# Machine-learning estimates for materials that may not exist (not calculations)

When amorphous Ti55In45 oxide is calculated with ML-r2SCAN with HSE06's shift (remark: a learned potential made the glass; this method failed a lab check), the estimated optical gap E<sub>opt</sub> from Tauc extrapolation is 3.93 eV.
When a-SiO<sub>2</sub>-BaO-Ga<sub>2</sub>O<sub>3</sub>-Al<sub>2</sub>O<sub>3</sub> (molar ratio 56.1:26.9:8.8:8.2) is calculated with ML-r2SCAN with HSE06's shift (remark: a learned potential made the glass; this method failed a lab check), the estimated optical gap E<sub>opt</sub> from Tauc extrapolation is 5.65 eV.
When amorphous Cr76K24 oxide is calculated with ML-r2SCAN with HSE06's shift (remark: a learned potential made the glass; this method failed a lab check), the estimated optical gap E<sub>opt</sub> from Tauc extrapolation is 3.82 eV.
We ran ML-r2SCAN with HSE06's shift on a-Ba<sub>0.7</sub>Hf<sub>0.3</sub>O<sub>0.79</sub>N<sub>0.34</sub> (remark: a learned potential made the glass; this method failed a lab check) and found that its estimated optical gap E<sub>opt</sub> from Tauc extrapolation is 2.96 eV.
We ran ML-r2SCAN with HSE06's shift on amorphous La58Nb38Cu4 oxide (remark: a learned potential made the glass; this method failed a lab check) and found that its estimated optical gap E<sub>opt</sub> from Tauc extrapolation is 4.53 eV.
When amorphous Ge19S45Te36 is calculated with ML-r2SCAN with HSE06's shift (remark: a learned potential made the glass; this method failed a lab check), the estimated optical gap E<sub>opt</sub> from Tauc extrapolation is 1.04 eV.
When a-Zr<sub>0.44</sub>Hf<sub>0.37</sub>Al<sub>0.19</sub>O<sub>1.46</sub>N<sub>0.3</sub> is calculated with ML-r2SCAN with HSE06's shift (remark: a learned potential made the glass; this method failed a lab check), the estimated optical gap E<sub>opt</sub> from Tauc extrapolation is 3.92 eV.
We ran ML-r2SCAN with HSE06's shift on amorphous Si50B30Ba20 oxynitride with 62% N (remark: a learned potential made the glass; this method failed a lab check) and found that its estimated optical gap E<sub>opt</sub> from Tauc extrapolation is 4.41 eV.
When a-P<sub>0.75</sub>La<sub>0.14</sub>Zr<sub>0.11</sub>O<sub>1.01</sub>N<sub>0.86</sub> is calculated with ML-r2SCAN with HSE06's shift (remark: a learned potential made the glass; this method failed a lab check), the estimated optical gap E<sub>opt</sub> from Tauc extrapolation is 4.10 eV.
We ran ML-r2SCAN with HSE06's shift on a-P<sub>41</sub>S<sub>41</sub>Ge<sub>18</sub> (remark: a learned potential made the glass; this method failed a lab check) and found that its estimated optical gap E<sub>opt</sub> from Tauc extrapolation is 1.70 eV.
When amorphous Hf55Si20Al17La8 oxide is calculated with ML-r2SCAN with HSE06's shift (remark: a learned potential made the glass; this method failed a lab check), the estimated optical gap E<sub>opt</sub> from Tauc extrapolation is 5.81 eV.
When a-Ta<sub>2</sub>O<sub>5</sub>-Al<sub>2</sub>O<sub>3</sub>-TeO<sub>2</sub> (molar ratio 75.2:15.2:9.5) is calculated with ML-r2SCAN with HSE06's shift (remark: a learned potential made the glass; this method failed a lab check), the estimated optical gap E<sub>opt</sub> from Tauc extrapolation is 4.64 eV.